# A fitted model's guesses (not first-principles results)

PbSe (110) on a HfS₃ (001) substrate by ML-r²SCAN+rVV10 with HSE06 band edges → valence band discontinuity ΔE_v (positive if higher in PbSe) 1.80 eV
BaSbS₂(015) slab (space group Pnma) by ML-r²SCAN+rVV10 → surface energy γ 0.46 J m⁻²
silicon diselenide (space group P2₁/c), Mn-for-Si substitution (Mn_Si) by ML-HSE (remark: further charges may be stable) → (0/−) thermodynamic transition level above the valence band edge 0.99 eV
CdTe₀.₁₂₅S₀.₈₇₅/In₀.₂₅Ga₀.₇₅As₀.₈₁₂₅Sb₀.₁₈₇₅ interface (substrate: In₀.₈₇₅Al₀.₁₂₅As(001)) by ML-HSE06 + spin-orbit coupling (remark: this method failed a lab check) → conduction band discontinuity ΔE_c (positive if higher in In₀.₂₅Ga₀.₇₅As₀.₈₁₂₅Sb₀.₁₈₇₅) -0.13 eV
TlSbTeP₂S₆ (space group P1) by ML-r²SCAN+rVV10 → hole effective mass m_h* 1.53 m_e
LiTa₃O₈ (110) on a GaAs (110) substrate by ML-r²SCAN+rVV10 with HSE06 band edges → valence band discontinuity ΔE_v (positive if higher in LiTa₃O₈) -4.12 eV
ordered GdCoSb₁.₇₅As₀.₂₅ (space group P4/nmm) by ML-GGA-PBEsol → room-temperature resistivity 38.5 μΩ-cm
Co₂NbN₂ (space group C2/m), Nb and Co on each other's sites, charge: 0 by ML-r²SCAN → formation energy of a close antisite pair 1.93 eV
amorphous SiO₂/HfO₂ interface modified by an oxide layer of 75 at.% Sm and 25 at.% Ce on a cation basis by ML-r²SCAN (remark: a learned potential made the glass; this method failed a lab check; the HfO2 is largely crystalline) → gate threshold voltage shift -0.492 V
amorphous Al31Ti28Mo21Zr20 oxide by ML-r²SCAN with HSE06's shift (remark: a learned potential made the glass; this method failed a lab check) → estimated optical band gap (Tauc) 4.03 eV
a-ZrO₂/crystalline Ti₃ZrN₄ interface, with 4.5 interfacial O atoms per nm² by ML-r²SCAN (remark: a learned potential made the glass; this method failed a lab check) → effective work function (EWF) 4.41 eV
Sc₄Al₃Ir₂Pd₁₈ (space group Pm) by ML-r²SCAN → ω_p 2.94 eV
a-ZrHfFeB (atomic ratio Zr:Hf:Fe:B = 18:16:6:60) by ML-r²SCAN (remark: a learned potential made the glass) → mass density (ρ) 7.95 g cm⁻³
La₂Mg₂V₂Si₄Pd₁₁ (space group P4̄m2) by ML-r²SCAN → K_0 132 GPa
Cu₂TcF₈ (space group P1̄) by ML-HSE → estimated bandgap 3.27 eV
Li₇Mn₅O₁₂ (space group P1̄) by ML-r²SCAN+U and HSE06 → electronic part of the relative permittivity (ε_el) 4.35
Zn₃Re₅Ir(112̄0) slab (space group R3̄) by ML-r²SCAN → surface energy γ 2.26 J m⁻²
a-GaGeTe (atomic ratio Ga:Ge:Te = 57:30:13) by ML-r²SCAN with HSE06's shift (remark: a learned potential made the glass; this method failed a lab check) → estimated optical band gap (Tauc) 0.59 eV
CaAg on amorphous ZrO2 by ML-r²SCAN (remark: a learned potential made the glass; this method failed a lab check) → effective work function (EWF) 3.55 eV
PdTe₂/monolayer WSi₂N₄ junction by ML-r²SCAN+rVV10 → work of separation without relaxation 0.27 J m⁻²
Cd₂SnP₄ (space group Pnma) by ML-r²SCAN (remark: without LO-TO splitting) → highest Γ-point phonon frequency 424 cm⁻¹
sodium metaphosphate (space group C2/c) by ML-r²SCAN+U → modulus of rigidity 25.2 GPa
amorphous Sb36S45Te19 by ML-r²SCAN+rVV10 (remark: a learned potential made the glass) → elastic modulus (E) 20.7 GPa
NaSbO3/SrSnO3 on SrTiO3(001) by an ML model of a dielectric-dependent hybrid + spin-orbit coupling (remark: this method failed a lab check) → valence band discontinuity ΔE_v (positive if higher in NaSbO₃) -0.14 eV
ordered Ba₀.₅Ca₀.₅TeO₄ (space group R3̄m) by ML-HSE → estimated bandgap 4.11 eV
Al(ZrO₃)(OH) (space group P2₁/m), (001) surface by ML-r²SCAN+D4 → ionization potential (IP) 6.37 eV
LiBiMg₂O₄ (space group P4/nmm) by ML-r²SCAN → hole effective mass m_h* 0.40 m_e
SnTe₃O₈ (space group Ia3̄), F-for-Te substitution (F_Te) by ML-HSE (remark: further charges may be stable) → (+/0) thermodynamic transition level above the valence band edge 1.69 eV
In0.125Ga0.875P/AlAs0.75P0.25 on GaAs(001) by ML-HSE06 + spin-orbit coupling (remark: this method failed a lab check) → conduction band discontinuity ΔE_c (positive if higher in AlAs₀.₇₅P₀.₂₅) -0.15 eV
Nd2Ge2O7 (space group Fd-3m), Rh on Ge's site, in the growth that favours it most by ML-r²SCAN with HSE06 band edges (remark: further charges may be stable) → defect formation enthalpy with the Fermi energy at midgap 0.07 eV
arsenic monosulfide (space group Pbcn), Li in an interstitial position (Liᵢ), in the growth that favours it most by ML-r²SCAN+rVV10 with HSE06 band edges (remark: further charges may be stable) → defect formation enthalpy with the Fermi energy at midgap 0.84 eV
barium fluoride (space group Fm3̄m), Sr-for-Ba substitution (Sr_Ba) by ML-HSE (remark: further charges may be stable) → (+/0) thermodynamic transition level above the valence band edge 1.86 eV